Estimates, from a fitted model

# ML-estimated refractive index
Cs₂.₅Rb₀.₅Ta₅O₁₄: 2.02
BiO₃Sm: 2.33
F₈MgRh₂ (P2₁/c, no. 14): 1.71
Ge₃InNaO₇Sr₃: 2.07
KLi2P (Pmmn): 2.49
N₁.₈O₀.₂: 1.60
As₂K₂O₈Zr (P2₁/c, no. 14): 1.68
KGaH₂CO₅: 1.59
C0.95Ti0.05O2: 1.58
Mg₂MnO₄: 2.04
Cr₃Li₂Mg₂O₁₂: 1.94
Li₂N₄O₁₂Sr: 1.59
Eu3Zn2Te2S3: 2.68
Lu4Hf3O12: 2.03
Cr₃Cs₂O₁₂S: 1.79
CaCsO₈RbS₂: 1.54